These calculated values have been blurred a little, so none is exact.

Method: approximate r2SCAN with HSE06 band edges; property: n-type Schottky barrier; structure: TaB on GaAs(001) (remark: this method failed its lab check); value: about 0.63 eV.
Modelling Cu2WS4 on HfSe3 with approximate r2SCAN+rVV10 with HSE06 band edges, one finds that the E_c(Cu2WS4) - E_c(HfSe3) is 1.05 eV.
Checked the approximate DFT-r2SCAN segregation energy E_seg from the Si0.5Ge0.5 interior for the Si0.5Ge0.5/Ge(001) heterojunction with an interfacial Ge or Si atom replaced by Bi (0.78×10¹⁴ per cm²) (remark: the alloy is an ordered stand-in) and got about 0.00 eV.
Entry for B substituting for Ge on the film side of the interface between Ge and amorphous Ti0.50Ge0.50 (sample 3, site 5, coordinated by 5 Ti and 3 Ge): approximate r2SCAN (VASP, unrelaxed, k points: 4) change in electron Schottky barrier height = 0.0 eV.
The approximate r2SCAN+rVV10 prediction for the work per unit area to rigidly separate the interface of 1L Sb2Te3 in contact with NbC(100) (remark: the sheet didn't stay whole) is about 0.4 J/m².
